ML-r²SCAN predicts that PdSbCo (Cmcm, No. 63) has an incompressibility of 125 GPa.
ML-r²SCAN gives Mg2Pt3O8 (I-43m, No. 217) a predicted VBM–CBM gap of 1.96 eV.
ML-r²SCAN+rVV10 gives CuSHF2 (P-1, No. 2) an incompressibility of 27.7 GPa.
an ML model of a dielectric-dependent hybrid with spin–orbit coupling predicts that the interface of PbSnO3 with Ba0.5Pb0.5Zr0.75Hf0.25O3, coherently strained to (001)-oriented PbZr0.5Ti0.5O3 (remark: this method failed a lab check) has a conduction band lineup (second layer measured from the first layer) of 1.12 eV.
ML-r²SCAN predicts that MgAl2SnAs4 (I-42m, No. 121) has an isotopically pure average lattice thermal conductivity at 300 K (r2SCAN, BTE) of 22.6 W/m-K.
ML-r²SCAN predicts that Ca3CuAu2 (Cmmm, No. 65) has a modulus of rigidity of 22.2 GPa.
ML-r²SCAN with hybrid band edges predicts that amorphous Nb2Ti2O9 on GaN (remark: a learned potential made the glass; this method failed a lab check) has a ΔE_c (insulator minus the semiconductor) of 0.71 eV.
ML-r²SCAN+U+rVV10 on a learned potential's paths gives O vacancy diffusion in Ca2Y2O5 (P63mc, No. 186) (ion charge: -2, path: the easiest) a migration barrier E_m of 0.78 eV.
ML-r²SCAN gives the (10-10) surface of Ta5Ge3 (P63/mcm) a workfunction of 4.68 eV.
ML-r²SCAN+rVV10 gives Mg2SeS (P63/mmc, No. 194) an isotopically pure average lattice thermal conductivity at 300 K (r2SCAN, BTE) of 5.6 W/m-K.
ML-r²SCAN with HSE06's shift predicts that glassy Si–Al–B–O–N (20.7 at.% Si, 14.4 at.% Al, 7.2 at.% B, 26 at.% O and 31.8 at.% N) (remark: a learned potential made the glass; this method failed a lab check) has a predicted band gap energy by the Tauc method of 4.98 eV.
ML-HSE predicts that AlGaSe3 (Cmc21, No. 36) has a predicted VBM–CBM gap of 2.43 eV.
ML-r²SCAN+rVV10 gives Mn2IrS6 (P-1, No. 2) an electron band mass of 2.06 m₀.
ML-r²SCAN gives glassy Si–Mg–O–N (33.3 at.% Si, 4.5 at.% Mg, 44.1 at.% O and 18 at.% N) (remark: a learned potential made the glass) a predicted energy gap including band tails of 3.68 eV.
ML-r²SCAN gives K2Rb2CeCuAuO7 (I4/m, No. 87) a valence-band hole effective mass of 4.6 m₀.
ML-r²SCAN predicts that melt-quenched amorphous Co–Zr–Fe–B (46 at.% Co, 29 at.% Zr, 14 at.% Fe and 11 at.% B) (remark: a learned potential made the glass) has a gravimetric density of 7.61 g/cm^3.
ML-r²SCAN gives TbPd2V (Pnma) (remark: 4f levels left out) a predicted VBM–CBM gap of 0.00 eV.
ML-r²SCAN+rVV10 predicts that C5H8NO4Tl (P21, No. 4) has an electron band mass of 2.15 m₀.
ML-r²SCAN predicts that the (10-1) surface plane of C4H2O2SCl2 (C2/c, No. 15) has an E_surf of 0.06 J/m².
ML-r²SCAN+rVV10 with HSE06 band edges gives Fm-3m CaS(100) on Cmc21 Si2N2O(110) a valence band lineup (film measured from the substrate) of 0.73 eV.
ML-r²SCAN predicts that SrMg2CrN4 (Pmn21, No. 31) (T/K = 300) has a lattice thermal conductivity without isotope scattering of 7.2 W/m-K.
ML-r²SCAN+rVV10 gives a neutral vacancy on the Te sublattice (VTe) in Ba2In2Te3 (C2/c, No. 15) (μ_Te at the Te-rich limit) an E_f of 2.99 eV.
ML-r²SCAN+rVV10 predicts that monolayer Bi2Se3 on Tl(0001) has an ideal work of separation (unrelaxed) of 0.52 J/m².
ML-r²SCAN and r²SCAN+rVV10 gives AgFeSe2 (Ibam, No. 72) a static ε_r of 13.5.
ML-r²SCAN+rVV10 with HSE06 band edges gives Mo3Al2C(110) on a Li3NbO4(110) substrate (remark: this method failed a lab check) an electron barrier height of 1.02 eV.
ML-r²SCAN with HSE06 band edges gives In on Zn's site in ZnMo2O7 (P21) (remark: further charges may be stable) a (+/0) charge transition level above the VBM of 3.65 eV.
ML-r²SCAN with HSE06 band edges gives a Mg-on-Ga substitution (MgGa) in Ca3Ga2P4 (C2/c, No. 15) (under the most favorable growth conditions for the defect) (remark: further charges may be stable) a midgap formation energy of 0.04 eV.
ML-r²SCAN predicts that the (001) surface plane of Hf6Zn5Ag (Immm, No. 71) has an E_surf of 1.79 J/m².
ML-r²SCAN gives a neutral vacancy on the Lu sublattice (VLu) in Lu2MoO6 (Pca21, No. 29) (μ_Lu at the Lu-rich limit) an E_f of 13.08 eV.
ML-DD-RSH-CAM with spin-orbit coupling gives Ba3Hf2P6 (F-43m) a predicted VBM–CBM gap of 0.73 eV.
ML-r²SCAN+rVV10 predicts that amorphous Zn35S34Ga31 oxide (remark: a learned potential made the glass) has an E of 63 GPa.
ML-r²SCAN gives YMgNi10 (P-6m2, No. 187) a bulk resistivity at room temperature of 13.2 μΩ·cm.